Surrogate-model predictions

ML-r2SCAN+rVV10 predicts that MgB$_2$ (10$\bar{1}$1) [P6/mmm]/Al (110) [Fm$\bar{3}$m] has a work of separation of 1.85 J/m².
ML-r2SCAN+rVV10 gives a film of Ni (001) on FeSi-structured RhSi (110) (remark: this method has passed no lab check, and failed one on pairs that react) a work of separation of 3.97 J/m².
ML-r2SCAN+rVV10 predicts that P6/mmm LaCu2(0001) on P-421m BaSe3(101) (remark: this method failed a lab check: work of separation) has a work of separation of 3.32 J/m².
ML-r2SCAN+rVV10 gives Ca(001) on BaSO4(100) (baryte structure) (remark: this method failed a lab check: a work of adhesion's change between two substrates) a work of separation of 0.97 J/m².